Estimates from a network trained on simulations for materials that may not exist (not first-principles results):

Crystal  Symmetry  Theory  Refractive index
Ba3In2Sn3S4  #8  ML-r²SCAN and r²SCAN+rVV10  3.1
BaCoOS  #63  ML-r²SCAN and HSE06  2.2
Hf2SnO6  C2/m  ML-r²SCANh, of the electrons alone, at long wavelengths  2.0
Ca2CdTe3  #164  ML-HSE06 hybrid DFT  2.7
BaV3O7  #107  ML-HSE06 hybrid DFT  2.0
Al2ZrO5  #62  ML-r²SCAN, of the electrons alone, at long wavelengths  1.9
RaPbF6  #148  ML-r2SCAN meta-GGA  1.60
pyrochlore Ho2Ru2O7  -  ML-PBEsol+U  2.7
MnSc2Se4  #227  ML-HSE06 hybrid DFT  2.6
TiSO  #156  ML-HSE06 hybrid DFT  3.1
BaCaGe  #62  ML-r2SCAN meta-GGA  3.8
ordered Mg0.5Zn0.5S  #122  ML-r²SCAN and r²SCAN+rVV10  2.1